Calculated results with some random noise added

formula & space group & system & method & remark & result \\
\hline
c-Si & - & Au on Si's site next to In on Si's site & approximate HSE06 & - & pair binding energy at total charge +1 1.24 eV \\
wurtzite GaN & - & Fe on Ga's site next to interstitial H & approximate HSE06 & - & binding energy with the Fermi level at the conduction band's bottom 0.83 eV \\
monoclinic HfO2 & - & nearest-neighbor pair of an Y atom occupying a Hf site and Ti substituting for Hf & approximate HSE06 & - & pair binding energy for a Fermi level at mid-gap 0.11 eV \\
β-Ga2O3 & C2/m & Al on Ga's site next to a vacancy of O & approximate HSE06 & - & binding energy (attraction positive) for Al_Ga(0) + v_O(0) → Al_Ga–v_O(0) -0.28 eV \\
4H-SiC & - & extra N atom between lattice sites immediately neighbouring interstitial C & approximate HSE06 & N_i can rearrange into a lower defect & binding energy (positive if they attract) (C_i(0) + N_i(-1) → C_i–N_i(-1)) 2.7 eV \\
wurtzite AlN & - & nearest-neighbor pair of yttrium replacing an aluminum atom and substitutional germanium on the aluminum sublattice & approximate HSE06 & - & energy lowering upon pairing, Ge_Al(+1) + Y_Al(0) → Ge_Al–Y_Al(+1) 0.14 eV \\
bixbyite In2O3 & Ia-3 & single In vacancy adjacent to Zn at a site normally held by In & approximate HSE06 & the host may rearrange around Zn_In–v_In(+2); the host may rearrange around Zn_In(+1); the host may rearrange around v_In(+1) & energy released by the reaction Zn_In(+1) + v_In(+1) → Zn_In–v_In(+2) 1.45 eV \\
Ge-I & - & interstitial F next to interstitial F & approximate HSE06 & - & defect-pair binding energy for F_i(-1) + F_i(+1) → F_i–F_i(0) 1.22 eV \\